These calculated values have been blurred a little, so none is exact

{"formula": "HfO2", "sg": "#29", "case": "defect pair of a F-for-O substitution and a La-for-Hf substitution", "xc": "approximate DFT-HSE06", "E_b (energy released on pairing) for F_O′ + La_Hf′ ⇌ (F_O–La_Hf)′′ [eV]": 0.48}
{"formula": "HfZrO4", "sg": "#7", "case": "defect pair of an Al-for-Hf substitution and a Ti-for-Hf substitution, ordered mixed crystal", "xc": "approximate DFT-HSE06", "remark": "Al_Hf–Ti_Hf(+1) can rearrange into a lower defect; Al_Hf–Ti_Hf can rearrange into a lower defect; the host may rearrange around Al_Hf–Ti_Hf(+1)", "(+/0) donor level above the valence band [eV]": 0.48}
{"formula": "monoclinic ZrO2", "sg": "#14", "case": "Cr diffusing interstitially, triply positive, unpaired electrons: 3", "xc": "approximate DFT-r2SCAN", "E_mig along [1 0 1] [eV]": 2.1}
{"formula": "wurtzite AlN", "sg": "P63mc", "case": "Li on Al's site next to Li on Al's site", "xc": "approximate DFT-HSE06", "remark": "the host may rearrange around Li_Al–Li_Al(0); Li_Al–Li_Al can rearrange into a lower defect", "E_b (energy released on pairing) for Li_Al^{×} + Li_Al^{×} ⇌ (Li_Al–Li_Al)^{×} [eV]": 1.29}
{"formula": "Si", "case": "defect pair of substitutional Bi and substitutional Sb", "xc": "approximate DFT-HSE06", "E_b (energy released on pairing) for neutral pair from neutral constituents [eV]": 0.27}
{"formula": "4H-SiC", "sg": "#186", "case": "defect pair of a B-for-Si substitution and a C-on-Si antisite defect", "xc": "approximate DFT-HSE06", "E_b (energy released on pairing) for neutral pair from neutral constituents [eV]": 0.34}
{"formula": "alpha-Al2O3", "sg": "R-3c", "case": "Mg on Al's site next to a vacancy of O", "xc": "approximate DFT-HSE06", "E_b (energy released on pairing) for Mg_Al′ + V_O^{×} ⇌ (Mg_Al–V_O)′ [eV]": 0.4}
{"formula": "low quartz (SiO2)", "case": "defect pair of a P-for-Si substitution and interstitial O", "xc": "approximate DFT-HSE06", "remark": "the host may rearrange around P_Si–O_i(-3); P_Si–O_i(-3) may not be converged; at or just beyond a band edge in HSE06", "(-/3-) transition level below the conduction band [eV]": 0.04}
{"formula": "h-BN", "sg": "#194", "case": "defect pair of an Al-for-B substitution and a vacancy on the N sublattice", "xc": "approximate DFT-HSE06", "(+/0) donor level above the valence band [eV]": 2.94}
{"formula": "cubic CaF2", "case": "defect pair of a La-for-Ca substitution and an Y-for-Ca substitution", "xc": "approximate DFT-HSE06", "remark": "the host may rearrange around La_Ca–Y_Ca(-1); the host may rearrange around Y_Ca(-1)", "E_b (energy released on pairing) for La_Ca^{×} + Y_Ca′ ⇌ (La_Ca–Y_Ca)′ [eV]": 1.45}